Properties predicted by machine learning for materials that may not exist (not calculations).

With an ML model of the study of a defect (r2SCAN, against HSE06's band edges), we obtain for Mg substituting for In in In₄Sn₃O₁₂ (P1̄) (remark: further charges may be stable) a defect formation enthalpy at mid-gap E_F under the growth conditions most favourable to the defect of 1.52 eV.
With ML-r2SCAN+U, we obtain for Cs3TiMo2F14 (P-3) an effective hole mass of 30.2 m₀.